Co2Ba2SiS5 (space group No. 155) | ML-HSE06 | electronic dielectric constant: 6.35